Estimates, from a fitted model

Columns: ML-estimated static dielectric constant ε_s; ML-estimated bulk modulus K [GPa]
LiNiF3 (Pnma): 7.2, 81
CsTa0.78Nb0.22O3: 41, 65
Ba2O6SeSr: 15, 111
NdO3SbSr3: 18, 67
Ba2TbNbCe0.018O5.7984Se0.2416: 42, 135
CaGe2MgO6: 9, 107
MgO4Sr3: 13, 102
Ba3Ge2B5.76Fe0.24O16: 9, 84
NRb3: 8, 10.1
niobium(III) oxide: 24, 179
BNi4O20P5Sr2: 7.7, 101
SrZr0.99Cr0.01O3: 35, 156
DyO6PrSm2: 23, 144
Mn2TiSe3.6O0.4: 27, 51
Ca5I4O15: 9, 53
KV2O5: 9, 38.4